# Neural-network predictions for real and hypothetical materials

- bilayer As2SeS2: ML-r2SCAN+rVV10 (remark: this method failed a lab check) separation energy per unit area 0.29 J m⁻²